Learned estimates of DFT results for known or invented materials:

According to ML-r2SCAN+rVV10, non-crystalline Hf$_{0.4}$Si$_{0.36}$La$_{0.18}$Sr$_{0.06}$O$_{1.345}$N$_{0.336}$ (remark: a learned potential made the glass) has a formation energy per atom (E$_{form}$) of -3.04 eV/atom.
According to ML-DFT-r2SCAN, the neutral point defect V$_\text{Hg}$ in IrHg$_{3}$ (space group Pm-3n, #223) (in the mercury-rich limit) has a ΔE$_{f}$ of 0.46 eV.
At the ML-r2SCAN+rVV10 with HSE06 band edges level, MgBr$_{2}$(0001) [P-3m1] on an AgAlS$_{2}$(101) [I-42d] substrate, coincidence cell 2 shows a VBO (MgBr$_{2}$ relative to AgAlS$_{2}$) of -1.54 eV.
At the ML-r2SCANh level, BiInSr (space group P2/c, #13) shows an estimated bandgap energy of 0.11 eV.
At the ML-DFT-r2SCAN level, a ScB$_{12}$ contact on CdTe(001) shows a specific interfacial energy of 1.64 J/m².
According to ML-HSE06 + spin-orbit coupling, a Zn$_{0.625}$Cd$_{0.375}$Se/GaSb heterostructure, (001) orientation, at the in-plane lattice constant of CdS (remark: this method failed a lab check) has a VBO (Zn$_{0.625}$Cd$_{0.375}$Se relative to GaSb) of -1.67 eV.
At the ML-DFT-r2SCAN level, AlNiMgLa (space group Cmc2$_{1}$, #36) shows an estimated bandgap energy of 0.00 eV.
At the ML-DFT-r2SCAN level, Mn$_{2}$Al$_{8}$AsPd$_{14}$ (space group Pc, #7) shows a plasma energy of 3.50 eV.
According to ML-r2SCAN+rVV10, Zn$_{4}$Po$_{3}$Te$_{3}$O$_{16}$ (space group C2/m, #12) has a hole effective mass of 3.3 mₑ.
At the ML-DFT-r2SCAN level, CaRuC2 (space group Amm2) shows an estimated bandgap energy of 0.00 eV.
According to ML-r2SCAN and r2SCAN+rVV10, Cd4Te3Se (space group R3m) has a static relative permittivity of 10.4.
According to ML-r2SCAN+rVV10, Sn$_{2}$In$_{7}$NaTe$_{8}$ (space group R-3m, #166) (remark: without LO-TO splitting) has a highest Γ-point phonon frequency of 160 cm^-1.